Estimates, from a fitted model

Columns: ML-estimated heat conductivity [W/(m K)]; ML-estimated CTE [10⁻⁶/K]
Ge$_{0.3}$P$_{0.7}$: 14.7 12.4
LiTmO2: 5.2 12.2
TiMnSb: 8.7 14.2
Zr0.8Ti0.2CoSb: 11.6 8.6
Sn5S2: 9.7 17.1
Tb$_{0.82}$P$_{0.18}$S$_{2}$: 1.22 12.3
Ca$_{2.98}$Al$_{2}$Si$_{3}$H$_{0.28}$Fe$_{0.02}$O$_{12}$: 6.1 6.7
Mg2Ge0.15Si0.85: 4.33 13.3
AlNiCu: 74 14.8
YGa$_{0.4175}$Si$_{1.2525}$: 14.6 11.8
PbS$_{2}$ (lead(IV) sulfide): 1.46 15.9
P2$_{1}$/c Cs$_{5}$Fe$_{3}$F$_{14}$: 1.45 24.9
R3 SrGa$_{2}$GeS$_{6}$: 1.01 10.9
GdAsSe: 1.85 13.2
Na$_{8}$EuLuPb$_{2}$O$_{11}$: 2.25 16.9
K$_{2}$CoP$_{2}$: 2.32 26.3
Cu$_{3}$NbS$_{1.3}$Se$_{2.7}$: 2.63 11.8
Be$_{0.13}$Zn$_{0.87}$Se: 4.78 8.5
Cs$_{3}$PrBr$_{6}$: 0.462 34.7
Ga2TeSe: 7.7 10.8
GaAg$_{4}$Rh$_{3}$S$_{8}$: 1.14 8.3
Sr$_{0.98}$Co$_{0.02}$CO$_{3}$: 1.38 22.4
CaBi2S4: 0.91 15.8
N$_{1.94}$Br$_{0.06}$O$_{3}$: 2.03 33.5